NpRb$_{3}$Te$_{4}$ in Cmmm was studied in ML-r2SCAN+rVV10, where its effective mass of holes equals 2.29 m₀.
Within ML-r2SCAN+rVV10 with HSE06 band edges, the orthorhombic AlTaO$_{4}$(010)/TiO$_{2}$(101) [P4$_{2}$/mnm] heterojunction is found to have a valence band discontinuity ΔE$_{v}$ (positive if higher in AlTaO$_{4}$) of -0.57 eV.
Within ML-HSE06 with spin–orbit coupling, the interface of Al$_{0.125}$Ga$_{0.875}$As$_{0.875}$P$_{0.125}$ with Sn$_{0.03125}$Ge$_{0.96875}$, coherently strained to (001)-oriented InP (remark: this method failed a lab check) is found to have a valence band discontinuity ΔE$_{v}$ (positive if higher in Al$_{0.125}$Ga$_{0.875}$As$_{0.875}$P$_{0.125}$) of -0.58 eV.
Within ML-hybrid DFT (HSE06), Rb$_{3}$NbO$_{8}$ in I-42m is found to have an estimated band gap of 4.90 eV.
Within an ML model of the study of a defect (r2SCAN, against HSE06's band edges), the $\mathrm{Au_{O}}$ defect in TiO$_{2}$ in Pbca (remark: further charges may be stable) is found to have a mid-gap defect formation energy in the most favourable chemical-potential limit of 2.66 eV.
the largely disordered BeZn/a-HfO$_{2}$ interface was studied in ML-DFT (r2SCAN) (remark: a learned potential made the glass; this method failed a lab check), where its effective work function of the metal on the dielectric equals 3.63 eV.
Pr$_{10}$K$_{12}$Se$_{3}$S$_{20}$ in P2 was studied in ML-r2SCAN+rVV10, where its E$_{f}$ equals -2.01 eV atom⁻¹.
Pca21 Bi2MoO6(120) on R-3m Ge4As2Te7(0001) was studied in ML-r2SCAN+rVV10 (remark: this method failed a lab check), where its work of interfacial separation equals 0.29 J m⁻².
The neutral $\mathrm{Va_{Mg}}$ defect in Mg$_{2}$NiN$_{2}$ in I4/mmm (Mg-rich) was studied in ML-r2SCAN+rVV10, where its ΔE$_{f}$ equals 4.98 eV.
FeCa$_{7}$CN$_{7}$ in P6$_{3}$/mcm was studied in ML-DFT (r2SCAN), where its E$_{f}$ equals -0.98 eV atom⁻¹.
Within ML-HSE06 with spin–orbit coupling, the interface of In$_{0.25}$Al$_{0.4375}$Ga$_{0.3125}$N with GaN, coherently strained to (10−10)-oriented ZnO (remark: this method failed a lab check) is found to have a conduction band discontinuity ΔE$_{c}$ (positive if higher in GaN) of 0.14 eV.
tetragonal CoPt(101)/rhombohedral MoS$_{2}$(0001) was studied in ML-r2SCAN+rVV10 with HSE06 band edges (remark: this method failed a lab check), where its φ$_{Bn}$ equals 0.58 eV.
Within ML-r2SCAN+rVV10 with HSE06 band edges, P4/nmm PrOI(001) on Cmc21 Mg2PN3(100) (remark: 4f levels left out) is found to have a valence band discontinuity ΔE$_{v}$ (positive if higher in PrOI) of -2.49 eV.
Within ML-hybrid DFT (HSE06), the (102) surface of CdMgSe2 in I-42d (from the bulk band edges) is found to have a VBM depth below vacuum of 6.65 eV.
Within ML-DFT (r2SCAN), Sr$_{6}$Zn$_{2}$Te$_{5}$Pb$_{3}$O$_{25}$ in C222$_{1}$ is found to have an ε$_{s}$ of 28.2.
a-W$_{22.9}$Hf$_{2.8}$O$_{74.3}$ was studied in ML-r2SCAN+rVV10 (remark: a learned potential made the glass), where its energy of formation equals -2.35 eV atom⁻¹.
Lu2Ge2O7 in C2/m was studied in ML-hybrid DFT (HSE06), where its E$_{f}$ equals -2.69 eV atom⁻¹.
the (10-3) InGe$_{2}$Pb$_{4}$NO$_{10}$ surface in P2$_{1}$/c (from the bulk band edges) was studied in ML-hybrid DFT (HSE06), where its VBM depth below vacuum equals 6.64 eV.
Within ML-r2SCAN with HSE06 band edges, the $\mathrm{Li_{Zn}}$ defect in Zn$_{4}$CdSe$_{5}$ in R3m (remark: further charges may be stable) is found to have a (0/−) CTL above the VBM of 0.10 eV.
Within ML-DFT (r2SCAN), amorphous barium-copper-nitrogen (54 at.% Ba, 22 at.% Cu and 24 at.% N) (remark: a learned potential made the glass; the modulus is about 15% above a fully relaxed glass's) is found to have a Young's modulus of 22.2 GPa.
Within ML-DFT (r2SCAN), Sc$_{5}$NdB$_{6}$S$_{6}$ in P-1 (remark: 4f levels left out) is found to have an estimated band gap of 0.00 eV.
Within ML-BEEF-vdW, on RPBE's structures, the (211) Co$_{24}$Fe$_{7}$Ge surface in Pm-3m is found to have a ΔE$_{ads}$ of S* (DFT, BEEF-vdW) of -2.24 eV.
Within ML-DFT (r2SCAN), the neutral $\mathrm{Va_{Cr}}$ defect in Cr$_{2}$CdSe$_{4}$ in I-4 (Cr-rich) is found to have a ΔE$_{f}$ of 2.68 eV.
Within ML-hybrid DFT (HSE06), NaSnScSe3 in C2/m is found to have an estimated band gap of 1.31 eV.